Estimated by a model fitted to DFT

According to surrogate r2SCAN+rVV10, ZrCoBi(110) covered by RbSmSe₂(101̄4) has a W_sep of 0.97 J m⁻².
At the surrogate r2SCAN+rVV10 level, Ba₂PCl(0001) covered by AlAs(111)A shows a W_sep of 0.47 J m⁻².
According to surrogate r2SCAN+rVV10, MgH₂(101) covered by TaC(100) (remark: this method failed a lab check: work of separation) has a W_sep of 1.71 J m⁻².
According to surrogate r2SCAN+rVV10, CaAl₄O₇(110) covered by Cr₃C(011) (remark: this method failed a lab check: work of separation) has a W_sep of 2.48 J m⁻².
According to surrogate r2SCAN+rVV10, MgTe(101̄0) covered by Th(111) (remark: this method failed a lab check: work of separation) has a W_sep of 1.04 J m⁻².
At the surrogate r2SCAN+rVV10 level, Ni₂Ge(100) covered by NbAs(001) shows a W_sep of 3.74 J m⁻².
According to surrogate r2SCAN+rVV10, Im-3m Mo(111) on P-3m1 Ni2In3(10-10) has a W_sep of 3.82 J m⁻².
According to surrogate r2SCAN+rVV10, ZrIr₃(100) covered by Sr₂Ru₃O₁₀(100) has a W_sep of 2.75 J m⁻².
According to surrogate r2SCAN+rVV10, Immm K2PtS2(001) on Fm-3m Li2S(111) has a W_sep of 0.43 J m⁻².
At the surrogate r2SCAN+rVV10 level, Fm-3m PbS(111) on I4/mmm Cs2HgO2(001) shows a W_sep of 0.42 J m⁻².
At the surrogate r2SCAN+rVV10 level, Ni(001) bonded to KBr(110) (remark: this method failed a lab check: a work of adhesion's change between two substrates) shows a W_sep of 0.56 J m⁻².
According to surrogate r2SCAN+rVV10, P63/mmc Dy(0001) on Pm-3m TaIr3(110) has a W_sep of 4.75 J m⁻².
At the surrogate r2SCAN+rVV10 level, Fm-3m Ag(110) on Pnma NdScO3(001) (remark: this method failed a lab check: work of separation) shows a W_sep of 1.11 J m⁻².
At the surrogate r2SCAN+rVV10 level, Pbam Ru5Si3(100) on P4/nmm LaSF(001) (remark: this method failed a lab check: work of separation) shows a W_sep of 1.75 J m⁻².
At the surrogate r2SCAN+rVV10 level, C2/m Pt3Si(11-1) on I4/mcm CuAl2(110) shows a W_sep of 3.78 J m⁻².
According to surrogate r2SCAN+rVV10, ZnSiO₃(100) covered by Rh(110) (remark: this method failed a lab check: work of separation) has a W_sep of 1.77 J m⁻².
At the surrogate r2SCAN+rVV10 level, Fe₄N(111) covered by Gd₂BiO₂(001) shows a W_sep of 3.09 J m⁻².
According to surrogate r2SCAN+rVV10, P6322 BaAl2O4(0001) on I4/mmm Cs2HgO2(001) has a W_sep of 1.12 J m⁻².
At the surrogate r2SCAN+rVV10 level, Ti₃SiC₂(0001) covered by NbRh₃(100) shows a W_sep of 5.89 J m⁻².
According to surrogate r2SCAN+rVV10, Fm-3m K2O(111) on F-43m AlP(110) has a W_sep of 0.39 J m⁻².
At the surrogate r2SCAN+rVV10 level, W₅Si₃(110) covered by Ni₃Si(110) shows a W_sep of 5.55 J m⁻².
At the surrogate r2SCAN+rVV10 level, CuBSe₂(101) covered by SrMoO₄(001) shows a W_sep of 0.66 J m⁻².
At the surrogate r2SCAN+rVV10 level, TaRuSb(110) covered by InF₃(101̄4) shows a W_sep of 2.18 J m⁻².
At the surrogate r2SCAN+rVV10 level, TiAl(101) bonded to KCl(001) (remark: this method failed a lab check: a work of adhesion's change between two substrates) shows a W_sep of 0.4 J m⁻².
According to surrogate r2SCAN+rVV10, Be(0001) bonded to ZrC(110) (remark: this method has passed no lab check, and failed one on pairs that react) has a W_sep of 3.93 J m⁻².
At the surrogate r2SCAN+rVV10 level, Se(101̄0) covered by Ta₃B₂(110) (remark: this method failed a lab check: work of separation) shows a W_sep of 3.96 J m⁻².
According to surrogate r2SCAN+rVV10, SrHg(111) covered by hexagonal La(0001) has a W_sep of 1.53 J m⁻².
According to surrogate r2SCAN+rVV10, NaBr(100) covered by Ca₂SiO₄(100) has a W_sep of 0.59 J m⁻².
At the surrogate r2SCAN+rVV10 level, Al₆Ge₅(101̄1) covered by ZrPtGe(101) (remark: this method failed a lab check: work of separation) shows a W_sep of 2.52 J m⁻².
According to surrogate r2SCAN+rVV10, CuSe₂(101) covered by PtCoO₂(011̄2) has a W_sep of 1.22 J m⁻².
At the surrogate r2SCAN+rVV10 level, Fm-3m Pt(111) on Fm-3m HfN(100) shows a W_sep of 4.29 J m⁻².
At the surrogate r2SCAN+rVV10 level, As₂Te₃(001) covered by NbGe₂(101̄1) (remark: this method failed a lab check: work of separation) shows a W_sep of 1.22 J m⁻².